Crystal & Symmetry & Functional & Smallest vertical gap relative to the band gap Eg, both from DD-r2SCANH [eV] \\
\hline
Cr3 O16 S3 Se1 W1 & P1 & ML-DD-r2SCANH with spin-orbit coupling & 0.039 \\
Hg1 S4 Sb2 & Cc & ML-DD-r2SCANH with spin-orbit coupling & 0.099 \\